# Output of a DFT surrogate for possibly hypothetical materials (not simulated directly)

crystal; symmetry; system; theory; remark; result
Nb2Pt3Se8; Pbam; neutral missing Pt atom, Pt-rich; ML-r²SCAN; -; energy of formation 2.3 eV
cubic K2SiF6(111)/hexagonal AlB2(10-11) interface; -; -; ML-r2SCAN+rVV10; this method failed a lab check; work of separation per unit area 0.3 J m-2